the orthorhombic MoO3 (100)/monoclinic BiO2 (100) interface was studied in ML-r2SCAN+rVV10 with HSE06 band edges, where its valence offset (film less substrate) equals -1.87 eV. Within ML-r²SCAN, VO(AsO4) (Pna21) is found to have an electron effective mass of 4.5 electron masses. Ga-site Sn (Sn_Ga) in orthorhombic GaMgF5 (C2221) was studied in ML-HSE (remark: further charges may be stable), where its transition level above valence band (0/-1) equals 6.42 eV. monoclinic CdCaO2 (P21) was studied in ML-r2SCAN+rVV10, where its hole mass equals 2.21 m_e. Within ML-r2SCAN+rVV10, the hexagonal Al5C3N (0001)/tetragonal Bi2O2Se (112) interface (remark: this method failed a lab check) is found to have a work of separation of 0.82 J/m². hexagonal Nb6HfSi6 (P6/mmm) was studied in ML-r²SCAN, where its bulk modulus equals 184 GPa. Within ML-r²SCAN, rhombohedral Ce2H4Te (R-3m) is found to have an electron effective mass of 6.5 electron masses. Within ML-r2SCAN with HSE06 band edges, TaGe2 in contact with AlN (0001) (remark: this method failed a lab check) is found to have an electron barrier of 2.66 eV. Within ML-r²SCAN, the (210) surface of Dy2Pd2In (P4/mbm) is found to have a work function of 3.63 eV. orthorhombic Ca2SiS4 (calcium thiosilicate) (Ama2) was studied in ML-r2SCAN and HSE06, where its static dielectric constant equals 11.1. Within ML-r²SCAN, a neutral N monovacancy (V_N) in hexagonal Zr4RhN3 (P63/mmc) (μ_N at the N-rich limit) is found to have a formation energy of 3.35 eV. Interstitial Cu diffusion in monoclinic ZnCu2SbOSe3 (Cm) (ion charge: 1, path: the easiest) was studied in ML-r2SCAN on a learned potential's paths, where its migration barrier equals 0.18 eV. Within ML-r2SCAN+rVV10, monoclinic ordered Mg0.5Zn0.5BeSe1.5S0.5 (Pm) is found to have a shear modulus of 35.1 GPa. Within ML-r²SCAN, triclinic NiCd2Sr2Te2O9 (P-1) is found to have a formation energy of -1.73 eV per atom. cubic Er2MgO4 (Fd-3m) (temperature: 300) was studied in ML-r²SCAN, where its mean lattice thermal conductivity with one isotope of each element at 300 K by the Boltzmann equation in r2SCAN equals 15.5 W/(m K). amorphous As12P9Zr79 was studied in ML-r2SCAN+rVV10 (remark: a learned potential made the glass), where its formation energy equals -0.58 eV/atom. Ge3Te2Se (P3m1) was studied in ML-r2SCAN and r2SCAN+rVV10, where its electronic permittivity equals 31.7. Within ML-r2SCANh, monoclinic CrAl2LaCa3N7 (C2) is found to have a static dielectric constant of 20.0. cubic VRh3S4 (P-43m) was studied in ML-r²SCAN, where its plasma frequency equals 1.92 eV. Within ML-HSE, orthorhombic ZrSr2O4 (Pbam) is found to have an electronic permittivity of 3.60. Within ML-GGA-PBEsol, trigonal ZnPt2Ba6(10-12) (P-31m) is found to have a surface energy of 0.36 J/m². Within ML-HSE06 on a learned potential's paths, O vacancy diffusion in cubic CaO (calcium oxide) (Fm-3m) (ion charge: -2, path: the easiest) is found to have a migration barrier of 1.95 eV. Within ML-r²SCAN, tetragonal Bi3Co2Zr4ThSe2 (P4/nmm) is found to have a shear modulus of 43.7 GPa. tetragonal Tc4MoTaMn4C5 (P4mm) was studied in ML-r²SCAN, where its bulk modulus equals 245 GPa.